# Neural-network predictions for possibly hypothetical materials (not first-principles results)

## Sc8NiGa2 (space group C2/m), (10-1) facet
ML-r2SCAN results
surface energy γ: 1.4 J m-2

## TiVO3 (space group R-3)
ML-PBEsol+U results
static ε_r: 25

## CrSi2-type TaGe2(0001)/tetragonal SnO2(100) interface
ML-r2SCAN+rVV10 results
remark: this method failed a lab check
work of separation: 2.0 J m-2

## Ba4Bi8IrPt7 (space group I4/mcm)
ML-r2SCAN+rVV10 results
estimated bandgap energy: 0.0 eV

## AgAl3 (space group Pm-3m)
ML-r2SCAN, from the Fermi surface results
average plasma frequency: 9.8 eV

## Co2IrGa (space group F-43m)
ML-r2SCAN results
estimated bandgap energy: 0.0 eV

## CaCoGdO4 (space group C2)
ML-r2SCAN results
elastic shear modulus: 76 GPa

## NiSi2(110)/ML PdSe2 contact
ML-r2SCAN+rVV10 results
unrelaxed W_sep: 1.5 J m-2

## SrMgAgSn2 (space group I-4m2)
ML-r2SCAN results
estimated bandgap energy: 0.0 eV

## β-(Al0.375Ga0.625)2O3/β-Al1.25In0.25Ga0.5O3 heterojunction, coherently strained to (−201)-oriented β-Al1.25In0.5Ga0.25O3
an ML model of a dielectric-dependent hybrid+SOC results
remark: this method failed a lab check
hole barrier from β-Al0.75Ga1.25O3 into β-Al1.25In0.25Ga0.5O3: 0.0 eV

## amorphous Si52Ti28Sc20 oxide
ML-r2SCAN results
remark: a learned potential made the glass
energy of formation: -3.1 eV per atom

## Sc12Al7Ni3Pd2 (space group R3m)
ML-r2SCAN results
elastic shear modulus: 48 GPa

## NaCu3Ti2S6 (space group I4/m)
ML-r2SCAN results
B_0: 57 GPa

## hexagonal YSi2(10-10) on orthorhombic LaAsTe(001)
ML-r2SCAN+rVV10 with HSE06 band edges results
remark: this method failed a lab check
n-type Schottky barrier height: 0.1 eV

## rhombohedral KDyS2(10-14) grown on tetragonal SnO2(100)
ML-r2SCAN+rVV10 with HSE06 band edges results
remark: 4f levels left out
hole barrier from KDyS2 into SnO2: 2.5 eV

## HfSnSi2O7 (space group C2)
ML-HSE06 results
electronic part of the relative permittivity (ε_el): 3.7